Neural-network predictions for known or invented materials:

Formula & Space group & Theory & Maximum IR mode intensity [km/mol] \\
\hline
KHSeO4 & P21/c, No. 14 & ML-r²SCAN & 1416 \\
BaMg3Bi4Te10 & Cm, No. 8 & ML-r2SCAN+rVV10 and r2SCAN & 1023 \\
YZr2Co2NiSb3 & Imm2 & ML-r²SCAN & 1003 \\
RbH2PO4·H2O & P21/c, No. 14 & ML-r2SCAN and HSE06 & 4280 \\